Machine-learning estimates, not calculations

We ran ML-estimated r2SCAN+rVV10 on a cubic ScPt(111)/tetragonal ZnF₂(100) junction (remark: this method failed a lab check: work of separation) and found that its work of interfacial separation is 1.81 J/m².
When a cubic Nb₃Pt(110)/orthorhombic inverse perovskite Sr₃SiO(100) junction is calculated with ML-estimated r2SCAN+rVV10 (remark: this method failed a lab check: work of separation), the work of interfacial separation is 2.59 J/m².